Estimated by a model fitted to DFT

{"compound": "HfSiO4", "space_group": "I41/amd", "system": "Cd on Hf's site next to Sr on Hf's site", "method": "ML-predicted hybrid DFT (HSE06)", "remark": "shallow levels aren't counted", "trap level E_t − E_v (0/-) [eV]": 0.84}
{"compound": "baddeleyite-type hafnia", "system": "Fe–In complex (FeHf–InHf)", "method": "ML-hybrid DFT (HSE06)", "remark": "shallow levels aren't counted", "trap level E_t − E_v (0/-) [eV]": 0.98}